Estimates, from a fitted model

Columns: ML-estimated fundamental gap [eV]; ML-estimated Young's modulus [GPa]; ML-estimated bulk modulus B [GPa]; ML-estimated formation enthalpy [eV/atom]; ML-estimated rigidity modulus [gigapascals]
CsEr$_{5}$Zn$_{4}$Se$_{12}$ = 2.13 62 41 -1.62 23.9
Cd$_{0.2}$Ga$_{0.8}$Sb$_{0.6}$Te$_{0.4}$ = 0.93 65 52 -0.32 25.7
Ba$_{4}$Bi$_{0.6}$Sb$_{2.4}$S$_{8}$Br = 1.80 45 33 -1.44 17.9
In0.63Ga1.37ZnSe4 = 2.29 61 43 -0.77 23.6
Sn0.94Si0.06C4O6 = 3.63 18 13 -1.05 7.1
Al0.53Ga0.47N = 4.61 300 210 -1.23 124
Cs2Na4Fe2O5 = 2.18 50 47 -1.60 19.5
GaSb0.18As0.82 (F-43m) = 0.98 100 70 -0.36 43.1
RbAl5Cd4Te12 = 2.16 35 25 -0.63 13.7
CsK3HoBi3S8 = 1.43 49 34 -1.12 19.6
Cs$_{1.88}$Rb$_{0.12}$Ba$_{3}$P$_{4}$O$_{14}$ (P2$_{1}$2$_{1}$2$_{1}$, #19) = 6.40 47 36 -2.95 19.1
InAg$_{0.15}$Cu$_{0.85}$S$_{2}$ (I$\bar{4}$2d, #122) = 1.44 65 65 -0.60 24.2
LaScGa$_{2}$S$_{6}$ = 2.23 73 62 -1.62 27.7
Sr$_{1.98}$Ca$_{0.02}$ZnWO$_{6}$ = 3.64 140 140 -2.72 56
AlInSeCl$_{4}$ = 3.50 17 12 -1.43 6.5
SrCa$_{4}$S$_{5}$ = 4.25 100 62 -2.47 40.4